* ScAs (100) [Fm-3m]/Cu (100) [Fm-3m] junction, fit 4: ML-r2SCAN+rVV10 (remark: this method failed a lab check) work of separation 1.9 J/m²
* P4/nmm BiOI(001) on Imm2 Cu2SnTe3(010): ML-r2SCAN+rVV10 (remark: this method failed a lab check) work of separation 0.2 J/m²
* PbTe (110) [Fm-3m]/NbSi2 (10-10) [P6_222] junction: ML-r2SCAN+rVV10 (remark: this method failed a lab check) work of separation 1.5 J/m²
* MnBi (10-10) [P6_3/mmc]/La2O3 (110) [Ia-3] junction: ML-r2SCAN+rVV10 (remark: this method failed a lab check) work of separation 0.7 J/m²
* MoP (10-10) [P-6m2]/Ca2Sn (100) [Pnma] junction: ML-r2SCAN+rVV10 (remark: this method failed a lab check) work of separation 1.5 J/m²
* I4/mcm Ni2B(110) on P63/mmc GaSe(0001): ML-r2SCAN+rVV10 (remark: this method failed a lab check) work of separation 1.0 J/m²
* Pm-3n Mo3Ge(100) on Pnma MoO3(100): ML-r2SCAN+rVV10 (remark: this method failed a lab check) work of separation 2.2 J/m²
* NbO (100) [Pm-3m]/MoO2 (101) [P4_2/mnm] junction: ML-r2SCAN+rVV10 (remark: this method failed a lab check) work of separation 4.6 J/m²